Estimates for ideal, clean interfaces

Formula	Method	Remark	Work of separation [J/m²]
Li(100) grown on K2UO4(001)	estimated r2SCAN+rVV10	this method failed a lab check: work of separation	0.59
P4/mbm Hf3Ge2(110) on P21/m HfS3(001)	estimated r2SCAN+rVV10	this method failed a lab check: work of separation	2.52
PaIr3(100) grown on SrHfO3(101)	estimated r2SCAN+rVV10	this method failed a lab check: work of separation	2.83
Ti5Se4(110) grown on Nb5N6(10-12)	estimated r2SCAN+rVV10	-	1.71
TiAl(001) grown on Fe4N(100)	estimated r2SCAN+rVV10	-	4.85
Fm-3m Cu(100) on P4/mmm CuAu(001)	estimated r2SCAN+rVV10	-	3.45
Hf(10-11) grown on BaAu2P4(011)	estimated r2SCAN+rVV10	this method failed a lab check: work of separation	3.01
RuAl(111) grown on Ni2Ge(101)	estimated r2SCAN+rVV10	-	4.25
Rb2O(111) grown on LaCuOSe(101)	estimated r2SCAN+rVV10	-	1.05
HfW2(110) grown on MgO(100)	estimated r2SCAN+rVV10	this method failed a lab check: work of separation	1.52
R-3m Ba2NF(10-14) on Pmna PdP2O6(210)	estimated r2SCAN+rVV10	-	2.14
TaN(10-10) (P-6m2) grown on MgB2(10-11)	estimated r2SCAN+rVV10	-	2.37
Ir3Si(101) grown on CuAlS2(103)	estimated r2SCAN+rVV10	this method failed a lab check: work of separation	2.1
TmAu(111) grown on TaB(010)	estimated r2SCAN+rVV10	-	3.51
V3Ge(111) grown on NiSi2(111)	estimated r2SCAN+rVV10	-	4.15
Ce(111)/Ti5Si3(10−10) (Mn5Si3 type) stack	estimated r2SCAN+rVV10	this method has passed no lab check, and failed one on pairs that react	2.77